Properties predicted by machine learning for known or invented materials (not simulated directly)

## Bi2B8Te15 (space group P21)
ML-r2SCAN shifted to the HSE06 gap + spin-orbit coupling results
refractive index at long wavelengths: 3.46

## Cu₄Fe₁₃In₄Ba₂Si₆ (space group P4̄m2)
ML-r2SCAN meta-GGA results
sunlight absorbed by an opaque piece: 44.6 %